These calculated values have been blurred a little, so none is exact

At the approximate HSE06 hybrid DFT level, the point defect Zr_Hf in m-hafnium dioxide shows a trap level Et − Ev (0/-) of 5.62 eV.